Pbam Pb3O4(100) on P31c Ge3N4(10-10) by ML-r2SCAN+rVV10 (remark: this method failed a lab check) => ideal work of separation 1.65 J/m²
glassy Zn56H33C11 (mass density 2.381 g cm⁻³) by ML-r2SCAN+rVV10 (remark: a learned potential made the glass) => ΔE_f 0.23 eV per atom
amorphous SiO2/HfO2 stack with an oxide layer whose cations are 75% beryllium and 25% samarium by ML-r2SCAN (remark: a learned potential made the glass; this method failed a lab check; the HfO2 is largely crystalline) => ΔV_th -0.114 V
amorphous Si49La31Ta20 oxynitride with 15% N by ML-r2SCAN (remark: a learned potential made the glass) => formation energy E_f -2.89 eV per atom
V2C (111) [Pbcn] on top of SrSe (100) [Fm-3m], coincidence cell 2 by ML-r2SCAN+rVV10 with HSE06 band edges (remark: this method failed a lab check) => barrier height Φ_Bn 0.39 eV
C20H14ClNO4 in P-1, #2 by ML-r2SCAN+rVV10 => shear modulus 5.4 GPa
Bi2O2Se (103) [I4/mmm]/SrZn2As2 (0001) [P-3m1] heterojunction, coincidence cell 2 by ML-r2SCAN+rVV10 with HSE06 band edges => E_v(Bi2O2Se) - E_v(SrZn2As2) -1.22 eV
Ba3BiAs in Cmcm, #63 by ML-r2SCAN and r2SCAN+rVV10 => static dielectric constant 19.4